Estimated by a model fitted to DFT

| Compound | Space group | Case | Functional | Result |
|---|---|---|---|---|
| β-Ga2O3 | C2/m | Si on Ga's site next to Ta on Ga's site | estimated HSE06 hybrid DFT | binding energy of the complex for Si_Ga^+ + Ta_Ga^2+ -> (Si_Ga-Ta_Ga)^3+ (> 0 is attractive) -0.51 eV |
| gallium mononitride | - | Y–Fe complex (Y_Ga–Fe_Ga) | estimated HSE06 hybrid DFT | binding energy of the complex for Fermi energy at mid-gap (> 0 is attractive) 0.07 eV |
| elemental silicon | - | Li–Se complex (Li_i–Se_Si) | ML-predicted HSE06 hybrid DFT | binding energy of the complex for Se_Si^0 + Li_i^+ -> (Se_Si-Li_i)^+ (> 0 is attractive) 0.49 eV |
| HfO2 | Pca21 | Nb on Hf's site next to interstitial F | ML-estimated HSE06 hybrid DFT | binding energy of the complex for Nb_Hf^5- + F_i^- -> (Nb_Hf-F_i)^6- (> 0 is attractive) -0.12 eV |